These calculated values have been blurred a little, so none is exact

HfO2 (Pca21), Mg on Hf's site next to Sr on Hf's site / approximate hybrid DFT (HSE06) (remark: the host may rearrange around Mg_Hf–Sr_Hf(-2)) / (-2/-4) defect level above the top of the valence band: 1.99 eV